| Formula | Theory | Interfacial energy σ [J m-2] |
|---|---|---|
| NbGa3–Si (111) interface | ML-r2SCAN | 1.12 |